formula & method & remark & hole barrier [eV] \\
\hline
P3121 IrGe4(10-10) contact to P-3m1 MgBr2(0001), lattice match 2 & ML-r2SCAN+rVV10 with HSE06 band edges & this method failed a lab check & 3.8 \\
Pmn21 WTe2(001) contact to I-42d AgGaS2(101) & ML-r2SCAN+rVV10 with HSE06 band edges & this method failed a lab check & 1.2 \\
P63/mcm Sc5Si3(10-10) contact to I-42d CuAlSe2(101) & ML-r2SCAN+rVV10 with HSE06 band edges & this method failed a lab check & 1.5 \\
Fd-3m LaPt2(100) contact to Pnma Sb2Se3(100) & ML-r2SCAN+rVV10 with HSE06 band edges & this method failed a lab check & 0.9 \\
Fm-3m Au(110) contact to P-4m2 Si3Ge(112) [diamond structure (110)] & ML-r2SCAN+rVV10 with HSE06 band edges & this method failed a lab check & 0.3 \\
Pm-3m YPd3(100) contact to P-4m2 HgBeTe2(001) [zincblende (100)] & ML-r2SCAN+rVV10 with HSE06 band edges & this method failed a lab check & 0.5 \\
P42/mnm RuO2(100) contact to R-3m CaCN2(01-12) & ML-r2SCAN+rVV10 with HSE06 band edges & this method failed a lab check & 1.3 \\
Pmmn CuTe(001) on P63/m Si3N4(0001) & ML-r2SCAN+rVV10 with HSE06 band edges & this method failed a lab check & 1.0 \\
Cmcm BaPd(010) contact to P-4m2 CdZnTe2(100) [zincblende (110)] & ML-r2SCAN+rVV10 with HSE06 band edges & this method failed a lab check & 1.0 \\
Pm-3m YMg(110) on Fm-3m KBr(110), fit 3 & ML-r2SCAN+rVV10 with HSE06 band edges & this method failed a lab check & 4.8 \\
Pm-3m HoTl(111) contact to R3m InSe(0001) & ML-r2SCAN+rVV10 with HSE06 band edges & this method failed a lab check; 4f levels left out & 0.4 \\
P63/mmc Nb2AlC(0001) on Immm Sr2PdO3(001) & ML-r2SCAN+rVV10 with HSE06 band edges & this method failed a lab check & 1.3 \\
Pm-3n Cr3Si(111) contact to Imm2 SrSi6N8(010) & ML-r2SCAN+rVV10 with HSE06 band edges & this method failed a lab check & 2.3 \\
P6/mmm YGa2(10-11) on P-3m1 SnS2(0001) & ML-r2SCAN+rVV10 with HSE06 band edges & this method failed a lab check & 1.8 \\
Fm-3m Cu(100) contact to P4/nmm LaOF(101) & ML-r2SCAN+rVV10 with HSE06 band edges & this method failed a lab check & 3.4 \\
Pmmn Ag3Sn(100) contact to P63mc AlN(11-20) & ML-r2SCAN+rVV10 with HSE06 band edges & this method failed a lab check & 2.8 \\
Fd-3m LiZn(100) contact to Fm-3m NaF(100) & ML-r2SCAN+rVV10 with HSE06 band edges & this method failed a lab check & 6.9 \\
P63/mmc Ti3AlC2(0001) contact to Fm-3m MgO(100) & ML-r2SCAN+rVV10 with HSE06 band edges & this method failed a lab check & 4.6 \\
P6/mmm TaB2(10-11) on I4/mmm Ba2PbO4(112) & ML-r2SCAN+rVV10 with HSE06 band edges & this method failed a lab check & 2.5 \\
Pnma Ir2Si(100) contact to P-3m1 CaMg2As2(10-11) & ML-r2SCAN+rVV10 with HSE06 band edges & this method failed a lab check & 0.9 \\
I41md TaAs(001) contact to R-3m Bi2Te3(0001) & ML-r2SCAN+rVV10 with HSE06 band edges & this method failed a lab check & 0.8 \\
Pm-3m ScPt(111) on R-3c GaF3(01-12) & ML-r2SCAN+rVV10 with HSE06 band edges & this method failed a lab check & 6.8 \\
P42/mnm MoO2(100) contact to P63/mmc Sc2O2S(0001) & ML-r2SCAN+rVV10 with HSE06 band edges & this method failed a lab check & 1.2 \\
Pm-3m FeCo(110) contact to F-43m InAs(111)A & ML-r2SCAN+rVV10 with HSE06 band edges & this method failed a lab check & 0.4 \\
Fm-3m Pt(100) on Pnma BaSi2O5(100), fit 2 & ML-r2SCAN+rVV10 with HSE06 band edges & this method failed a lab check & 2.7 \\
Fm-3m Yb(110) on R-3m RbErO2(10-14) & ML-r2SCAN+rVV10 with HSE06 band edges & this method failed a lab check; 4f levels left out & 4.6 \\
C2/m Nb6C5(021) contact to F-43m BeTe(110) & ML-r2SCAN+rVV10 with HSE06 band edges & this method failed a lab check & 1.1 \\
I4/mmm VNi3(001) contact to P63/mmc MoTe2(0001) & ML-r2SCAN+rVV10 with HSE06 band edges & this method failed a lab check & 0.8 \\
Pm-3m Fe4N(110) contact to Pnma Ca2GeO4(010) & ML-r2SCAN+rVV10 with HSE06 band edges & this method failed a lab check & 4.2 \\
Pm-3m PrMg(110) contact to Cmcm Sr3Sn2O7(100) & ML-r2SCAN+rVV10 with HSE06 band edges & this method failed a lab check; 4f levels left out & 4.4 \\
P63/mmc Tc(10-10) contact to Imma Zn2SnO4(101) [spinel (111)] & ML-r2SCAN+rVV10 with HSE06 band edges & this method failed a lab check & 3.0 \\
Cmcm ScGe(111) contact to R-3m NaScO2(0001) & ML-r2SCAN+rVV10 with HSE06 band edges & this method failed a lab check & 1.3 \\